Machine-learning estimates, not calculations

Q: What does ML-r²SCAN+rVV10 give for cubic TiIr₃(110) on a rhombohedral SrSn₂As₂(0001) substrate?
A: The work of separation is 2.37 J/m².